Machine-learning estimates, not calculations

zinc-blende GaSb in F-43m, fluorine–vacancy defect pair ($\mathrm{F_{Sb}}$–$\mathrm{V_{Ga}}$) | estimated hybrid DFT (HSE06) | binding energy (positive if they attract) (Fermi level at the valence band's top) 1.54 eV
zinc-blende SiGe in F-43m, gold–tin defect pair ($\mathrm{Au_{Si}}$–$\mathrm{Sn_{Ge}}$), ordered alloy phase | surrogate hybrid DFT (HSE06) | binding energy (positive if they attract) (Au_Si(-2) + Sn_Ge(0) → Au_Si–Sn_Ge(-2)) 0.12 eV
cubic In$_2$O$_3$, beryllium–lithium defect pair ($\mathrm{Be_{In}}$–$\mathrm{Li_{In}}$) | ML-estimated hybrid DFT (HSE06) | binding energy (positive if they attract) (Be_In(-1) + Li_In(-1) → Be_In–Li_In(-2)) 0.34 eV
4H-SiC in P63mc, Cl on C's site next to Ga on C's site | estimated hybrid DFT (HSE06) | binding energy (positive if they attract) (Fermi level at mid-gap) 1.47 eV
C in Fd-3m, N on C's site next to vanadium (V, which isn't a vacancy) on C's site | surrogate hybrid DFT (HSE06) | binding energy (positive if they attract) (between neutral defects) 3.2 eV
wurtzite GaN in P63mc, Be on Ga's site next to interstitial K | estimated hybrid DFT (HSE06) | binding energy (positive if they attract) (Be_Ga(-1) + K_i(+1) → Be_Ga–K_i(0)) 0.9 eV
o-HfO$_2$ in Pca2$_1$, indium–scandium defect pair ($\mathrm{In_{Hf}}$–$\mathrm{Sc_{Hf}}$) | estimated hybrid DFT (HSE06) | binding energy (positive if they attract) (Fermi level at the conduction band's bottom) -0.14 eV
ZB GaAs, zinc–oxygen defect pair ($\mathrm{Zn_{Ga}}$–$\mathrm{O_{i}}$) | surrogate hybrid DFT (HSE06) | binding energy (positive if they attract) (between neutral defects) 0.03 eV
β-Si$_3$N$_4$, yttrium–oxygen defect pair ($\mathrm{Y_{Si}}$–$\mathrm{O_{i}}$) | ML-predicted hybrid DFT (HSE06) | binding energy (positive if they attract) (Y_Si(0) + O_i(0) → Y_Si–O_i(0)) 1.24 eV
β-Ga$_2$O$_3$ in C2/m, vacancy–nitrogen defect pair ($\mathrm{V_{Ga}}$–$\mathrm{N_{i}}$) | ML-predicted hybrid DFT (HSE06) | binding energy (positive if they attract) (v_Ga(-1) + N_i(+1) → v_Ga–N_i(0)) 3.56 eV
ceria (CeO$_2$) in Fm-3m, tin–hydrogen defect pair ($\mathrm{Sn_{Ce}}$–$\mathrm{H_{i}}$) | ML-estimated hybrid DFT (HSE06) | binding energy (positive if they attract) (Sn_Ce(-1) + H_i(0) → Sn_Ce–H_i(-1)) 0.6 eV
tungstenite (WS$_2$) in P6$_3$/mmc, oxygen–nitrogen defect pair ($\mathrm{O_{S}}$–$\mathrm{N_{i}}$) | ML-hybrid DFT (HSE06) | binding energy (positive if they attract) (O_S(0) + N_i(+1) → O_S–N_i(+1)) 0.48 eV
periclase (MgO), vacancy–fluorine defect pair ($\mathrm{V_{Mg}}$–$\mathrm{F_{i}}$) | ML-estimated hybrid DFT (HSE06) | binding energy (positive if they attract) (between neutral defects) 2.83 eV
hafnon (HfSiO$_4$), scandium–hydrogen defect pair ($\mathrm{Sc_{Si}}$–$\mathrm{H_{i}}$) | ML-predicted hybrid DFT (HSE06) | binding energy (positive if they attract) (Fermi level at the valence band's top) 0.25 eV
hexagonal La2O3 in P-3m1, Hf on La's site next to Se on O's site | ML-estimated hybrid DFT (HSE06) | binding energy (positive if they attract) (Hf_La(-1) + Se_O(0) → Hf_La–Se_O(-1)) 0.88 eV
monoclinic ZrO$_2$, strontium–nitrogen defect pair ($\mathrm{Sr_{Zr}}$–$\mathrm{N_{i}}$) | ML-hybrid DFT (HSE06) | binding energy (positive if they attract) (Sr_Zr(-2) + N_i(-1) → Sr_Zr–N_i(-3)) 0.04 eV
theta-Al$_2$O$_3$, bromine–lithium defect pair ($\mathrm{Br_{O}}$–$\mathrm{Li_{Al}}$) | surrogate hybrid DFT (HSE06) | binding energy (positive if they attract) (Br_O(+1) + Li_Al(-1) → Br_O–Li_Al(0)) 2.28 eV
sinoite (Si$_2$N$_2$O), zinc–carbon defect pair ($\mathrm{Zn_{Si}}$–$\mathrm{C_{i}}$) | ML-predicted hybrid DFT (HSE06) | binding energy (positive if they attract) (Zn_Si(-2) + C_i(+1) → Zn_Si–C_i(-1)) 2.44 eV
α-quartz SiO$_2$, phosphorus–potassium defect pair ($\mathrm{P_{Si}}$–$\mathrm{K_{i}}$) | ML-predicted hybrid DFT (HSE06) | binding energy (positive if they attract) (P_Si(+1) + K_i(+1) → P_Si–K_i(+2)) -1.16 eV
zinc-blende InP, phosphorus–tungsten defect pair ($\mathrm{P_{In}}$–$\mathrm{W_{In}}$) | ML-hybrid DFT (HSE06) | binding energy (positive if they attract) (P_In(0) + W_In(+1) → P_In–W_In(+1)) 0.64 eV
Si-I, vacancy–chromium defect pair ($\mathrm{V_{Si}}$–$\mathrm{Cr_{i}}$) | surrogate hybrid DFT (HSE06) | binding energy (positive if they attract) (v_Si(0) + Cr_i(+1) → v_Si–Cr_i(+1)) 2 eV
2H-AlN, vacancy–beryllium defect pair ($\mathrm{V_{N}}$–$\mathrm{Be_{i}}$) | surrogate hybrid DFT (HSE06) | binding energy (positive if they attract) (between neutral defects) 2.3 eV
rhombohedral LaAlO3 in R-3c, Fe on La's site next to interstitial Ni | ML-hybrid DFT (HSE06) | binding energy (positive if they attract) (between neutral defects) 2.42 eV
h-BN, oxygen–chromium defect pair ($\mathrm{O_{N}}$–$\mathrm{Cr_{i}}$) | surrogate hybrid DFT (HSE06) | binding energy (positive if they attract) (O_N(+1) + Cr_i(+2) → O_N–Cr_i(+3)) -2.9 eV